Machine-learning estimates, not calculations

{"formula": "rutile GeO2", "sg": "P42/mnm", "case": "one Y atom in place of a host Ge atom as a nearest neighbour of Cl occupying one O site", "xc": "ML-HSE06", "binding energy for all-neutral constituents [eV]": 3.79}
{"formula": "cubic diamond (C)", "case": "Pt on C's site next to interstitial Na", "xc": "surrogate HSE06", "complex binding energy for total charge +2 [eV]": -0.19}